Estimated by a model fitted to DFT

Within ML-estimated r2SCAN+rVV10, Fm-3m Ag(111) on Fd-3m YIr2(100) is found to have a separation work of 2.54 J/m2.
Cmmm BiTi8O7(010) on Im-3m Ta(110) was studied in ML-estimated r2SCAN+rVV10, where its separation work equals 2.83 J/m2.
hexagonal K3P (10-10) on a rhombohedral Al4C3 (0001) substrate was studied in ML-estimated r2SCAN+rVV10, where its separation work equals 0.34 J/m2.
Cu3Au-type VIr3 (111) on an orthorhombic KO (111) substrate was studied in ML-estimated r2SCAN+rVV10 (remark: this method failed a lab check: work of separation), where its separation work equals 0.66 J/m2.
Within ML-estimated r2SCAN+rVV10, tetragonal VNi3 (001) on a tetragonal SnO2 (100) substrate (remark: this method failed a lab check: work of separation) is found to have a separation work of 3.94 J/m2.
Within ML-estimated r2SCAN+rVV10, cubic LuPd (100) on a cubic LaSn3 (100) substrate is found to have a separation work of 3.01 J/m2.
Within ML-estimated r2SCAN+rVV10, cubic RuS2 (100) on an orthorhombic Bi2GeO5 (100) substrate is found to have a separation work of 1.43 J/m2.
Within ML-estimated r2SCAN+rVV10, F-43m YPtSb(110) on Cmcm CsCuO(110) is found to have a separation work of 0.41 J/m2.